Rough figures, taken from calculations and perturbed at random

formula	space group	case	method	remark	result
bulk 2H-WSe2	-	N_Se substitution	approximate HSE06	at or just beyond a band edge in HSE06	transition level above valence band (+1/0) -0.22 eV
zinc-blende ZnSe	F-43m	N at a Se site paired with a Zn vacancy	approximate HSE06	the host may rearrange around N_Se–v_Zn(+1); N_Se–v_Zn can rearrange into a lower defect	location of ε(+1/-2) above the valence band edge 0.81 eV
HfSiO4	I41/amd	one N atom in place of a host O atom in the first coordination shell of B occupying one Si site	approximate HSE06	-	-1/-2 thermodynamic level (from VBM) 3.54 eV
monoclinic HfO2	-	nearest-neighbour pair of substitutional Ti on the Hf site and Sr on the Hf sublattice	approximate HSE06	the host may rearrange around Sr_Hf–Ti_Hf(0)	(0/-2) level measured from the valence band maximum 1.68 eV
diamond cubic Si	Fd-3m	Te on Si's site next to a vacancy of Si	approximate HSE06	at or just beyond a band edge in HSE06	thermodynamic charge transition level (+2/+1) from the valence band -0.25 eV
bulk 2H-MoS2	-	Cl on S's site next to Nb on Mo's site	approximate HSE06	-	thermodynamic 0/-1 level above the valence band 1.92 eV
zinc-blende ZnS	-	nearest-neighbour pair of a single Cl atom replacing S and a vacant Zn site	approximate HSE06	the host may rearrange around Cl_S–v_Zn(+1)	ε(+1/-1) referenced to the valence band edge 0.74 eV
Si2N2O	Cmc21	1NN complex of Al occupying one Si site with the P-on-Si substitution	approximate HSE06	-	ε(0/-2) referenced to the valence band edge 5.68 eV
BN	F-43m	one Si atom in place of a host B atom and an empty N lattice site side by side	approximate HSE06	-	position of the +1/0 level above the VBM 2.94 eV
c-BAs	-	nearest-neighbor pair of a missing As atom and Si substituting for As	approximate HSE06	Si_As–v_As(+1) can rearrange into a lower defect; Si_As–v_As(0) can rearrange into a lower defect; at or just beyond a band edge in HSE06	(+1/0) level measured from the valence band maximum -0.19 eV
wurtzite ZnO	-	1NN complex of S occupying one O site with the Cu_Zn substitutional defect	approximate HSE06	Cu_Zn–S_O can rearrange into a lower defect	transition level above valence band (+2/+1) 0.2 eV
Hf0.5Zr0.5O2 in hafnia's polar orthorhombic form, with Hf and Zr in alternate (001) planes	-	nearest-neighbor pair of a vacant Zr site and Si on the Hf site	approximate HSE06	Si_Hf–v_Zr(0) can rearrange into a lower defect; the host may rearrange around Si_Hf–v_Zr(0); the host may rearrange around Si_Hf–v_Zr(-1); Si_Hf–v_Zr can rearrange into a lower defect	transition level for 0/-1 relative to the VBM 1.12 eV
w-AlN	-	complex of Sc occupying one Al site and Li occupying one Al site at nearest-neighbour separation	approximate HSE06	-	transition level above valence band (0/-1) 1.07 eV
3C-GaP	-	empty P lattice site with one Cd atom in place of a host Ga atom as its nearest neighbour	approximate HSE06	-	-1/-2 ionization level above the VBM 1.7 eV
quartz-type GeO2	-	F on O's site next to P on Ge's site	approximate HSE06	F_O–P_Ge(0) has rearranged away from the named sites	E(+2/0) − E_VBM 3.97 eV
quartz (SiO2)	P3221	one F atom in place of a host O atom as a nearest neighbour of a single C atom replacing O	approximate HSE06	C_O–F_O(0) has rearranged away from the named sites; C_O–F_O(-1) has rearranged away from the named sites	position of the 0/-1 level above the VBM 4.63 eV
rhombohedral LaAlO3	-	vacancy on the La sublattice with a single O vacancy as its nearest neighbour	approximate HSE06	-	energy of the 0/-1 transition above the valence band top 0.44 eV
4H-SiC	-	single Ga atom replacing Si and Ti at a site normally held by Si side by side	approximate HSE06	-	position of the 0/-1 level above the VBM 0.32 eV
β-Ga2O3	C2/m	1NN complex of the In_Ga substitutional defect with the O_i defect	approximate HSE06	the host may rearrange around In_Ga–O_i(+2)	+2/+1 level, VBM-referenced 0.89 eV
theta-Al2O3	C2/m	N at an O site next to Si on the Al site	approximate HSE06	-	thermodynamic charge transition level (+2/+1) from the valence band 0.29 eV
bixbyite Y2O3	-	Ge on Y's site next to Si on Y's site	approximate HSE06	-	position of the +2/0 level above the VBM 3.55 eV
wurtzite GaN	-	Sc_Ga-V_N pair	approximate HSE06	-	transition level above valence band (0/-1) 2.3 eV
monoclinic ZrO2	P21/c	C_O-N_O complex	approximate HSE06	a level of C_O–N_O may be missing	+2/+1 ionization level above the VBM 3.54 eV
C	Fd-3m	complex of a P_C substitution and Si at a C site	approximate HSE06	the host may rearrange around P_C–Si_C(-3)	transition level above valence band (-1/-3) 4.96 eV